Rough figures, taken from calculations and perturbed at random.

For the binding energy (positive if they attract) (between neutral defects) of a Si_Ga-S_N pair in Ga1 N1, approximate HSE06 yields about -1.19 eV.
For a H_i-P_Si pair in tetragonal O4 Si1 Zr1 (#141), approximate r2SCAN gives the binding energy (positive if they attract) (P_Si(+1) + H_i(-1) → P_Si–H_i(0)) as about 0.7 eV.
Approximate r2SCAN | diffusion of B-site Sn via B vacancies in cubic As1 B1 (#216, zinc-blende, 2- charge state) (remark: The r2SCAN search in 216 sites also met a path whose top is at only about 3.6 eV) | top of the highest hop in which the guest moves | 1.50 eV
The entry for Ga on Al's site next to Ga on Al's site in alpha-Al2O3 (R-3c) records the approximate HSE06 binding energy (positive if they attract) (between neutral defects) as about 0.1 eV.
The approximate LDA (VASP, on a learned potential's structure) result for the segregation energy per defect of a Σ13(510) molybdenum grain boundary decorated with one sulfur atom in each of interstitial voids 1 and 2 is about -2.49 eV.
Modelling MoSe2 monolayer in contact with TaSe2 with approximate r²SCAN+rVV10, one finds that the unrelaxed work of separation is about 0.0 J/m².
The table lists the approximate r2SCAN unrelaxed work of separation for the crystalline Al3Hf/amorphous ZrO2 interface, with 2 O/nm² at the interface (remark: a learned potential made the glass) as 3.07 J/m².
If approximate HSE06 is used for a F_O-F_O pair in sinoite (Si2N2O) (remark: the host may rearrange around F_O(0)), the resulting binding energy (positive if they attract) (between neutral defects) is 1.97 eV.
For the binding energy (positive if they attract) (between neutral defects) for a Ga_i-Al_Ga pair in Ga1 N1 (remark: the host may rearrange around Al_Ga–Ga_i(+1)), the approximate HSE06 value is -0.28 eV.
With the approximate PBE0 functional, the transition level above valence band (0/-2) for a Ti_Zr-Ca_Zr pair in monoclinic ZrO2 (#14) (remark: the host may rearrange around Ca_Zr–Ti_Zr(0)) works out to about 2.0 eV.
In the approximate r2SCAN description of the In0.5Ga0.5As/InP(001) heterojunction with an interfacial Cl interstitial (2D concentration of 1.43×10¹⁴ atoms per cm²) (remark: a nearly equal site gives another shift), the shift of the band offsets (In0.5Ga0.5As less InP) is about -0.09 eV.
